Neural-network predictions for possibly hypothetical materials (not simulated directly).

At the ML-r2SCAN+rVV10 with HSE06 band edges level, PdF<sub>4</sub> (100)/Ta<sub>3</sub>N<sub>5</sub> (110) shows a valence band step from Ta<sub>3</sub>N<sub>5</sub> to PdF<sub>4</sub> of -1.39 eV.
According to ML-r2SCAN+rVV10 with HSE06 band edges, SnO (001)/BaCu<sub>2</sub>S<sub>2</sub> (100) has a valence band step from BaCu<sub>2</sub>S<sub>2</sub> to SnO of 0.47 eV.
According to ML-r2SCAN+rVV10 with HSE06 band edges, tetragonal BaTiO<sub>3</sub> (110)/Sr<sub>3</sub>P<sub>4</sub> (110) has a valence band step from Sr<sub>3</sub>P<sub>4</sub> to BaTiO<sub>3</sub> of -2.87 eV.
At the ML-r2SCAN+rVV10 with HSE06 band edges level, Fm-3m SrS(100) on Cmcm Ta3N5(110) shows a valence band step from Ta<sub>3</sub>N<sub>5</sub> to SrS of -0.09 eV.
At the ML-r2SCAN+rVV10 with HSE06 band edges level, KMgF<sub>3</sub> (100)/LaOF (001), lattice match 2 shows a valence band step from LaOF to KMgF<sub>3</sub> of -3.28 eV.
According to ML-r2SCAN+rVV10 with HSE06 band edges, RbErS<sub>2</sub> (0001)/WSe<sub>2</sub> (0001) (remark: 4f levels left out) has a valence band step from WSe<sub>2</sub> to RbErS<sub>2</sub> of 0.86 eV.
According to ML-r2SCAN+rVV10 with HSE06 band edges, P63mc ZnS(10-10) [4H polytype] on Ibam Ba2ZnAs2(010) has a valence band step from Ba<sub>2</sub>ZnAs<sub>2</sub> to ZnS of -1.78 eV.
According to ML-r2SCAN+rVV10 with HSE06 band edges, Th<sub>3</sub>Sb<sub>4</sub> (110)/rhombohedral Al<sub>2</sub>O<sub>3</sub> (11-23) has a valence band step from Al<sub>2</sub>O<sub>3</sub> to Th<sub>3</sub>Sb<sub>4</sub> of 4.11 eV.
According to ML-r2SCAN+rVV10 with HSE06 band edges, InSbS<sub>3</sub> (001)/InS (100) has a valence band step from InS to InSbS<sub>3</sub> of 0.29 eV.
At the ML-r2SCAN+rVV10 with HSE06 band edges level, CaMgC<sub>2</sub>O<sub>6</sub> (10-14)/Cu<sub>2</sub>O (110) shows a valence band step from Cu<sub>2</sub>O to CaMgC<sub>2</sub>O<sub>6</sub> of -3.42 eV.
According to ML-r2SCAN+rVV10 with HSE06 band edges, AlInP<sub>2</sub> (100) [zincblende (110)]/BaZnF<sub>4</sub> (010) has a valence band step from BaZnF<sub>4</sub> to AlInP<sub>2</sub> of 5.14 eV.
According to ML-r2SCAN+rVV10 with HSE06 band edges, Si (110)/SrGd<sub>2</sub>O<sub>4</sub> (001), lattice match 2 (remark: 4f levels left out) has a valence band step from SrGd<sub>2</sub>O<sub>4</sub> to Si of 3.04 eV.